Within ML-r2SCAN meta-GGA, the nickel rhodium phosphide NiRh$_{2}$P (Immm) is found to have a total density of states (TDOS) at E$_{F}$ of 0.68 per eV per atom. Within ML-r2SCAN meta-GGA, the scandium boride Sc$_{7}$B$_{3}$ (Cmcm) is found to have a total density of states (TDOS) at E$_{F}$ of 0.63 per eV per atom. Within ML-r2SCAN meta-GGA, the gold tantalum carbide AuTa$_{2}$C$_{3}$ (C2/m) is found to have a total density of states (TDOS) at E$_{F}$ of 0.273 per eV per atom. Within ML-rev-vdW-DF2, the calcium copper telluride CaCuTe (P6$_{3}$/mmc) is found to have a total density of states (TDOS) at E$_{F}$ of 0.0503 per eV per atom. SrPt4Fe (Pmma) was studied in ML-r2SCAN meta-GGA, where its total density of states (TDOS) at E$_{F}$ equals 0.467 per eV per atom. Within ML-r2SCAN meta-GGA, Ca6Sc3Al2ZnSe12 (P2/m) is found to have a total density of states (TDOS) at E$_{F}$ of 0.213 per eV per atom. Ta$_{5}$Re$_{2}$Li$_{2}$ intermetallic (I4/mmm) was studied in ML-r2SCAN meta-GGA, where its total density of states (TDOS) at E$_{F}$ equals 0.60 per eV per atom. Within ML-r2SCAN meta-GGA, the magnesium silver arsenide Mg$_{4}$Ag$_{5}$As (P4/mmm) is found to have a total density of states (TDOS) at E$_{F}$ of 0.280 per eV per atom.